{"formula": "glassy Ge0.84La0.16O1.44N0.32", "xc": "an ML model of a learned potential", "ρ [g cm⁻³]": 4.27}